Surrogate-model predictions

- film of Fm-3m ZrN(100) on I4/m Ga2Te5(101): estimated r2SCAN+rVV10 (remark: this method failed a lab check: work of separation) interface separation energy 1.23 J/m^2
- P63/mmc La(0001) on Pm-3m KHgF3(110): estimated r2SCAN+rVV10 (remark: this method failed a lab check: work of separation) interface separation energy 4.66 J/m^2
- Pm-3m MgAu(111) on Cmcm NbB(010): estimated r2SCAN+rVV10 interface separation energy 3 J/m^2
- I4/mcm CuAl2(101) on P63/mcm Hf5Al3N(10-11): estimated r2SCAN+rVV10 interface separation energy 3.2 J/m^2
- CuAu(101)/RuO2(101): estimated r2SCAN+rVV10 (remark: this method has passed no lab check, and failed one on pairs that react) work of interfacial separation per unit area 1.52 J/m^2
- P4/nmm LaOCl(001) on I4/mmm Na2HgO2(001): estimated r2SCAN+rVV10 interface separation energy 0.21 J/m^2
- Pnma YF3(010) on R-3m NaScO2(10-14): estimated r2SCAN+rVV10 interface separation energy 0.53 J/m^2
- Bi(0001)/Mg-ended MgB2(0001): estimated r2SCAN+rVV10 (remark: this method has passed no lab check, and failed one on pairs that react) work of interfacial separation per unit area 0.98 J/m^2
- P-31m BaSb2O6(11-20) on P212121 BaGeO3(001): estimated r2SCAN+rVV10 interface separation energy 1.06 J/m^2
- film of P6_3mc GaN(0001)A on Pbcn AlTaO4(010): estimated r2SCAN+rVV10 interface separation energy 1.44 J/m^2
- P63/m Si3N4(0001) on P63/mmc GaSe(0001): estimated r2SCAN+rVV10 interface separation energy 0.47 J/m^2
- film of Fm-3m HoS(100) on Pbcn Mo2C(111): estimated r2SCAN+rVV10 interface separation energy 2.22 J/m^2
- film of Pnma Co2Si(001) on C2/m CoGe(100): estimated r2SCAN+rVV10 interface separation energy 4.69 J/m^2
- film of Fm-3m ZrC(100) on I-42m Cu2WS4(001): estimated r2SCAN+rVV10 (remark: this method failed a lab check: work of separation) interface separation energy 0.45 J/m^2
- Cmcm HfSi2(001) on Fm-3m KCl(100): estimated r2SCAN+rVV10 (remark: this method failed a lab check: work of separation) interface separation energy 0.38 J/m^2
- P63/mmc MoTe2(0001) on F-43m YPtSb(110): estimated r2SCAN+rVV10 interface separation energy 0.63 J/m^2